Formula, Symmetry, System, Functional, Result
orthorhombic Dy₂NiSn₆, "Cmmm, no. 65", (100) face, an ML model of the study of adsorption in HSE06 (starting from r2SCAN+rVV10's structures), ΔE_ads(CO) at the HSE06 level -1.48 eV
triclinic CrVLaO₇, "P-1, no. 2", (10-1) face, ML-RPBE, RPBE-calculated hydrogen adsorption energy ΔE_H* -0.56 eV
rhombohedral ScNbN₂, "R-3m, no. 166", (10-14) face, an ML model of the study of adsorption in HSE06 (starting from r2SCAN's structures), E_ads(H) from HSE06 0.07 eV
hexagonal Hf₅GaBi₃, "P6₃/mcm, no. 193", (10-10) face, "ML-BEEF-vdW, on RPBE's structures", adsorption energy ΔE_H calculated with the BEEF-vdW functional -0.95 eV
orthorhombic Ge₂RuO₆, "Pmma, no. 51", (001) face, an ML model of the study of adsorption in HSE06+D4 (starting from r2SCAN's structures), ΔE_ads(OH) at the HSE06-D4 level 1.90 eV
Al4PdPt3, P4/mmm, (101) surface, ML-r2SCAN, Ead of H using r²SCAN -0.36 eV
tetragonal ThFe₅Al₂, "I4/mmm, no. 139", (112) face, an ML model of the study of adsorption in HSE06+D4 (starting from r2SCAN's structures), adsorption energy of hydrogen from HSE06 with the D4 dispersion correction -0.98 eV
monoclinic La₂CoPN, "P2₁/m, no. 11", (10-3) face, ML-r2SCAN, Ead of N using r²SCAN -1.01 eV